{"compound": "a-(B2O3)0.381(Al2O3)0.246(TeO2)0.305(La2O3)0.068", "method": "ML-r2SCAN+rVV10", "remark": "a learned potential made the glass", "volumetric mass density [g/cm³]": 3.59}
{"compound": "MgZrAl4GeS7", "space_group": "P2/c", "method": "ML-DFT-r2SCAN", "effective hole mass [m₀]": 0.57}